Estimated by a model fitted to DFT

compound  space group  case  theory  result
zinc-blende InP  F-43m  B on In's site next to Se on P's site  ML-estimated HSE06 hybrid DFT  binding energy (positive if they attract) (Fermi level at the valence band's top) 0 eV
wurtzite AlN  P63mc  Sr on Al's site next to a vacancy of N  ML-estimated HSE06 hybrid DFT  binding energy (positive if they attract) (Sr_Al(-1) + v_N(+1) → Sr_Al–v_N(0)) 2.16 eV
sphalerite-type cadmium telluride  -  vacancy–Ca defect pair (V_Cd–Ca_Cd)  estimated HSE06 hybrid DFT  binding energy (positive if they attract) (Ca_Cd(0) + v_Cd(0) → Ca_Cd–v_Cd(0)) 0.3 eV
HZO (HfZrO4)  Pc  H–F defect pair (H_i–F_i), ordered arrangement of the alloy atoms  surrogate HSE06 hybrid DFT  binding energy (positive if they attract) (F_i(0) + H_i(+1) → F_i–H_i(+1)) 0.18 eV